# Neural-network predictions for real and hypothetical materials (not first-principles results)

According to ML-r2SCAN+U, Cr$_3$CoLi$_4$O$_8$ [Pccm, orthorhombic] (T/K = 300) has an isotopically pure lattice thermal conductivity of 13 W/(m K). At the ML-r2SCAN+rVV10 level, a (110)-oriented surface of MoIn$_2$O$_6$ [P4$_2$/mnm, tetragonal] shows an ionization potential of 7.3 eV.